| Crystal | Theory | Remark | Schottky barrier height for electrons [eV] |
|---|---|---|---|
| HoMg(100)/ZnGa2O4(100) | ML-r²SCAN+rVV10 with HSE06 band edges | this method failed a lab check; 4f levels left out | 0.23 |
| Ti2AlC(0001)/Li2PdO2(011) | ML-r²SCAN+rVV10 with HSE06 band edges | this method failed a lab check | 1.10 |